Surrogate-model predictions

Formula  Method  Remark  Work of separation [J/m²]
ZrGe(010) with a HfSi(001) overlayer  ML-predicted r2SCAN+rVV10  -  2.62
Pm-3m LaPb3(100) on Cmcm Ca3VN3(100)  ML-predicted r2SCAN+rVV10  this method failed a lab check: work of separation  0.83